Estimates for ideal, clean interfaces

- Pm-3m LaPd3(110) on Im-3m Nb(100): ML-estimated r2SCAN+rVV10 work of separation 4.13 J/m^2
- Fm-3m Th(100) on P-3m1 HfTe2(0001): ML-estimated r2SCAN+rVV10 work of separation 1.55 J/m^2
- R-3m NaScO2(10-11) on I-42m Cu2HgSiTe4(103): ML-estimated r2SCAN+rVV10 work of separation 0.84 J/m^2
- film of PdCoO2(01-15) [R-3m] on Ba2ZnBi2(010) [Ibam]: ML-estimated r2SCAN+rVV10 (remark: this method failed a lab check: work of separation) work of separation 1.86 J/m^2
- film of NiAl(110) [Pm-3m] on CdSnAs2(100) [I-42d]: ML-estimated r2SCAN+rVV10 (remark: this method failed a lab check: work of separation) work of separation 1.46 J/m^2
- film of Zr(0001) [P63/mmc] on Na3P(0001) [P63/mmc]: ML-estimated r2SCAN+rVV10 (remark: this method failed a lab check: work of separation) work of separation 0.97 J/m^2
- P4132 Ta3Al2C(110) on Pm-3m Ti3AlC(110): ML-estimated r2SCAN+rVV10 work of separation 4.5 J/m^2
- film of Pd2B(101) [Pnnm] on IrO2(100) [P42/mnm]: ML-estimated r2SCAN+rVV10 work of separation 2.33 J/m^2
- film of Ti2AlC(0001) [P63/mmc] on GaSb(110) [F-43m]: ML-estimated r2SCAN+rVV10 (remark: this method failed a lab check: work of separation) work of separation 2.8 J/m^2
- film of ZrGe(010) [Pnma] on SiO2(10-10) [P3221]: ML-estimated r2SCAN+rVV10 (remark: this method failed a lab check: work of separation) work of separation 2.72 J/m^2
- I4/mcm CuAl2(101) on Pmmn RuB2(100): ML-estimated r2SCAN+rVV10 work of separation 3.26 J/m^2
- P63/mmc Ti3AlC2(0001) on Fddd RuAl2(001): ML-estimated r2SCAN+rVV10 (remark: this method failed a lab check: work of separation) work of separation 4.19 J/m^2